Properties predicted by machine learning (not simulated directly):

## Ta2W2O11(0001) surface in No. 166, from the bulk band edges
ML-HSE06 hybrid DFT results
E_vac − E_CBM: 5.7 eV